Wherever a method is named below, the value is a machine-learned estimate of what it would give, not a calculation or measurement. Some random noise has been added.

The surrogate r2SCAN bulk-to-interface segregation energy for Sc at an interstitial site at the interface between La0.6Sc0.4O1.5 and SiGe (001) (remark: an idealized interface; a learned potential made the glass) is -3.15 eV.
In the case of Au on Si's site next to Ru on Si's site in 4H-SiC (P63mc), the binding energy (positive if they attract) (between neutral defects) from surrogate HSE06 is 1.4 eV.
The short answer is that the surrogate HSE06 E_bind (positive means attraction) for neutral pair from neutral constituents for Pd on Ge's site next to interstitial C in diamond-cubic Ge (Fd-3m) is 1.5 eV.
What does surrogate HSE06 give for the overall cluster binding energy (all species neutral, positive when more stable than the fully separated parts) of a cluster of one Sn and two Al substituted next to a vacancy in diamond cubic Si? 3.5 eV.
Method: surrogate r2SCAN; property: best-site segregation energy; structure: As substituting for Si sitting between the Y3Ge5 (AlB2 type with ordered vacancies) film and the Si (111) surface (remark: an idealized interface); value: -0.71 eV.
Note on Cr (110)/TiN (110) (rock salt structure) with 6.6e14 Zr atoms per square centimetre between film and substrate (remark: not checked against measurements): work of separation (relaxed separated slabs minus the joined interface, per unit area, with the impurity on its preferred side) with surrogate r2SCAN is 3.2 J m⁻².
The surrogate r2SCAN value of the relaxed interfacial work of separation for TaN (110) (rock salt structure) covered first with 7.3e14 atoms/cm² of Cr and then with W (110) (remark: not checked against measurements) is about 5.19 J m⁻².
According to surrogate HSE06, the pair stabilization energy (energy saved by combining two neutral defects into a neutral complex) for the Cl_S substitutional defect with a single O atom replacing S as its nearest neighbour in 1L MoS2 equals 0.6 eV.
The surrogate r2SCAN number for the segregation energy of the CoSi (FeSi type)/Si (110) interface with Au at an interstitial site (remark: an idealized interface) is -3.1 eV.
What does surrogate r2SCAN give for the segregation energy (minimum dopant energy over interface sites minus its energy within the semiconductor) of the Sb-on-Si substitution at the interface of Si (111) with an overlayer of CoSi2 (remark: an idealized interface)? -0.7 eV.
